These calculated values have been blurred a little, so none is exact

| Formula | Symmetry | Case | Method | Remark | Result |
|---|---|---|---|---|---|
| HfO2 | Pca21 | single Mg atom replacing Hf directly beside substitutional F on the O site | approximate HSE06 | the host may rearrange around F_O–Mg_Hf(+1) | transition level above valence band (+1/-1) 1.18 eV |
| 4H-SiC | - | O occupying one C site with Ge substituting for Si as its nearest neighbour | approximate HSE06 | - | +1/0 level, VBM-referenced 2.27 eV |